- Ag7K7O15Sn5 (space group P-6, No. 174): ML-DFT (r2SCAN) electron effective mass 0.85 m_e
- amorphous Ga55Bi45 oxide: ML-r2SCAN with HSE06's shift (remark: a learned potential made the glass; this method failed a lab check) estimated band gap energy by the Tauc method 3.54 eV
- La2S2Te (space group P321, No. 150): ML-hybrid DFT (HSE06) estimated electronic band gap 2.44 eV
- AlAsCaO6Sr (space group Cm, No. 8), tin replacing aluminum, in the growth environment that most promotes this defect: ML-r2SCAN with HSE06 band edges (remark: further charges may be stable) formation energy (EF = Eg/2) 0.48 eV
- AgBe10GaSe3Te9 (space group C2/c, No. 15): ML-r2SCAN+rVV10 shear modulus G 35.1 GPa
- Sr2SiTe2Se2 (space group P21/m): ML-r2SCAN and r2SCAN+rVV10 ion-clamped dielectric constant 6.11
- Ca12Y11Zr8In13 (space group Fmmm): ML-DFT (r2SCAN) plasma energy 1.44 eV
- BiPO4 (space group P3121), (11-20) surface: ML-DFT (r2SCAN) γ_surf 0.55 J/m^2